Surrogate-model predictions

compound & system & theory & migration barrier [eV] \\
\hline
monoclinic HfO2 & Mn_Hf bound to a nearest-neighbour Hf vacancy in charge state -3 & ML-predicted HSE06 & 2.93 \\